These calculated values have been blurred a little, so none is exact.

Here the pairing energy (Fermi energy at mid-gap, isolated defects minus complex) for F on O's site next to interstitial H in bixbyite In2O3 (Ia-3) is given by approximate HSE06 as -0.56 eV.
Entry for Be on Ga's site next to C on As's site in zinc-blende GaAs (F-43m): approximate HSE06 pairing energy (Fermi energy at the conduction band edge, isolated defects minus complex) = about -0.4 eV.
The value we adopt for the approximate PBE0 pairing energy (Ge_La[−3] + Ge_La[−1] ⇌ (Ge_La-Ge_La)[−4], isolated defects minus complex) of germanium at the lanthanum position neighboring germanium at the lanthanum position in hexagonal lanthanum oxide (P-3m1) (remark: some electrons of Ge_La–Ge_La(-4) may be the host's own; Ge_La–Ge_La(-4) may not be converged; the host may rearrange around Ge_La–Ge_La(-4)) is about -0.18 eV.
If you need the pairing energy (As_Si[−1] + v_Si[−2] ⇌ (As_Si-v_Si)[−3], isolated defects minus complex) for arsenic at the silicon position neighboring a missing silicon atom in alpha-quartz silica (remark: As_Si–v_Si(-3) may not be converged; the host may rearrange around v_Si(-2)), approximate PBE0 gives about 1.50 eV.
For N on B's site next to N on B's site in h-BN (P63/mmc), we find the approximate r2SCAN pairing energy (N_B[+1] + N_B[+1] ⇌ (N_B-N_B)[+2], isolated defects minus complex) to be about -0.84 eV.
The pairing energy (Mg_Zn[0] + N_O[−1] ⇌ (Mg_Zn-N_O)[−1], isolated defects minus complex) for magnesium at the zinc position neighboring nitrogen at the oxygen position in ZnO (zinc oxide), according to approximate HSE06, is about -0.38 eV.
